Estimates, from a fitted model

For each compound: ML-estimated formation enthalpy per atom [eV per atom]; ML-estimated melting point [K]; ML-estimated hardness [GPa]; ML-estimated Debye temperature [K]
K₂TbNaAu₃Cl₁₅ is -1.27 598 0.86 136
Ta₁.₅Nb₀.₅C₀.₉₂ (P3̄m1, no. 164) is -0.68 3120 9.3 436
RhHg is 0.00 1336 1.64 225
ZnN6 (Fddd) is 0.51 450 1.83 257
Ga₀.₄In₀.₆Ti₄S₈ is -1.39 1501 4.08 343
KGdO₂ is -3.00 2126 3.49 375
EuRh is -0.53 1422 1.78 179
Cu₂Ga is -0.10 899 3.95 340
LiGdF4 is -4.03 1156 2.72 364
Mn₃Ag is 0.05 1320 2.67 308
Tb₂CrSiO₄ (Pbcm, no. 57) is -3.07 2145 9.4 413
CeHoO3 is -3.90 2534 8.2 385
Na3HoTl12Hg3Cl24 is -1.25 599 0.487 126
ZnGa₂Sn₃W₃O₁₆ is -1.97 1217 6.6 335
NaH₂ClO is -1.46 581 0.52 328
B₂₂Se₃ is -0.30 2319 26.2 962